Machine-learning estimates, not calculations

| compound | symmetry | case | method | remark | result |
|---|---|---|---|---|---|
| monoclinic HfO2 | P21/c | K interstitial beside a vacant Hf site | surrogate HSE06 | shallow levels aren't counted | ε(+2/+1) − E_V 0.31 eV |
| rutile SnO2 | P42/mnm | complex of C in place of one Sn atom and substitutional Na on the Sn sublattice | ML-HSE06 | shallow levels aren't counted | energy of the +2/+1 transition above the valence band top 0.15 eV |
| β-Si3N4 | - | B substituting for Si with substitutional Ag on the Si site as its nearest neighbour | estimated HSE06 | shallow levels aren't counted | 0/-1 ionization level above the VBM 0.96 eV |
| HfZrO4 | Pc | Sc_Hf-W_Hf pair, an ordered alloy | ML-HSE06 | shallow levels aren't counted | ε(-4/-5) − E_V 5.44 eV |